## triclinic Nd₂Se₅O₁₃ (P-1)
ML-r2SCAN+rVV10 results
hole mass: 5.5 m_e

## monoclinic La₈CuAu₂ (C2/m), neutral La vacancy defect, lanthanum-rich environment
ML-r2SCAN results
defect formation energy: 1.22 eV